A fitted model's guesses for possibly hypothetical materials.

Calculations on orthorhombic Y2Mg3Cu9 [C222, no. 21] with ML-r2SCAN yield a reflectance at 450 nm of 53.2 %. With ML-r2SCAN, we obtain for tetragonal Ca6Ta15Ti3Ag5 [P4/nmm, no. 129] a reflectance at 450 nm of 47.8 %. With ML-r2SCAN, we obtain for Y2NiAu3Ga4 [P-4m2] a reflectance at 450 nm of 46.2 %. With ML-r2SCAN, we obtain for rhombohedral SrIrGa2 [R-3m, no. 166] a reflectance at 450 nm of 43.3 %.